Surrogate-model predictions

Formula & Method & Remark & Result \\
\hline
P4/mmm MnAl(001) on P63/mmc Pt2Si3(10-10) & surrogate r2SCAN+rVV10 & - & interface separation energy 3.05 J m-2 \\
VTc(100) covered by Tm(10-10) & surrogate r2SCAN+rVV10 & - & interface separation energy 3.91 J m-2 \\
Cu3Sn(001) covered by YSb(100) & surrogate r2SCAN+rVV10 & - & interface separation energy 1.13 J m-2 \\
CuPd(110) bonded to CuAl2-structured Mo2B(101) & surrogate r2SCAN+rVV10 & this method has passed no lab check, and failed one on pairs that react & work of interfacial separation per unit area 4.07 J m-2 \\
PrPt2(100) covered by NiSb(10-11) & surrogate r2SCAN+rVV10 & - & interface separation energy 2.8 J m-2 \\
hexagonal CdSe(11-20) covered by PdCoO2(01-15) & surrogate r2SCAN+rVV10 & this method failed a lab check: work of separation & interface separation energy 1.33 J m-2 \\
Fm-3m LaMg3(111) on P6/mmm TiB2(0001) & surrogate r2SCAN+rVV10 & - & interface separation energy 4.05 J m-2 \\
Mo3Ge(111) covered by TiAlN2(001) [rock salt (100)] & surrogate r2SCAN+rVV10 & - & interface separation energy 3.29 J m-2 \\
Sr2NI(11-20) covered by Mg(10-10) & surrogate r2SCAN+rVV10 & this method failed a lab check: work of separation & interface separation energy 0.65 J m-2 \\
TiRu(111) covered by ScGe2(021) & surrogate r2SCAN+rVV10 & - & interface separation energy 4.11 J m-2 \\
ZnGeAs2(101) covered by KAuO2(010) & surrogate r2SCAN+rVV10 & - & interface separation energy 0.33 J m-2 \\
hexagonal La(0001) covered by RhTe(10-10) & surrogate r2SCAN+rVV10 & - & interface separation energy 2.65 J m-2 \\
Hf(0001) covered by MoP(10-11) & surrogate r2SCAN+rVV10 & - & interface separation energy 4.69 J m-2 \\
YRh2(111) covered by TiH2(101) & surrogate r2SCAN+rVV10 & - & interface separation energy 2.41 J m-2 \\
SrAgP(10-10) covered by Ca4As2O(101) & surrogate r2SCAN+rVV10 & - & interface separation energy 1.24 J m-2 \\
Nd2O3(0001) covered by Co2FeAl(111) & surrogate r2SCAN+rVV10 & this method failed a lab check: work of separation & interface separation energy 2.09 J m-2 \\
Pm-3m ScPt(110) on Pm-3m HoTl(111) & surrogate r2SCAN+rVV10 & - & interface separation energy 2.26 J m-2 \\
Pt(001) on MoSi2(101) (molybdenum disilicide structure) & surrogate r2SCAN+rVV10 & this method has passed no lab check, and failed one on pairs that react & work of interfacial separation per unit area 4.75 J m-2 \\
Im-3m Fe(110) on P63mc CdSe(0001)A & surrogate r2SCAN+rVV10 & this method failed a lab check: work of separation & interface separation energy 1.64 J m-2 \\
tetragonal YSi2(001) covered by V3Sn(100) & surrogate r2SCAN+rVV10 & - & interface separation energy 2.94 J m-2 \\
SnSe2(0001) covered by Mg2Si(111) & surrogate r2SCAN+rVV10 & - & interface separation energy 0.73 J m-2 \\
P-3m1 Ti2O(0001) on R-3m MoB2(10-14) & surrogate r2SCAN+rVV10 & - & interface separation energy 5.62 J m-2 \\
GaP(111)B covered by Co2AlSi2(0001) & surrogate r2SCAN+rVV10 & this method failed a lab check: work of separation & interface separation energy 1.87 J m-2 \\
Pnma GeS(100) on P63/m LaBr3(11-20) & surrogate r2SCAN+rVV10 & - & interface separation energy 0.24 J m-2 \\